# Estimates from a network trained on simulations for materials that may not exist (not calculations)

[ML-r2SCAN, of the electrons alone, at long wavelengths] Sn2Pb2RbCs3 (Cc): refractive index anisotropy (Δn) = 0.329
[ML-DFT-HSE06] Sr2Ba9Si4O19 (I4mm): refractive index anisotropy (Δn) = 0.013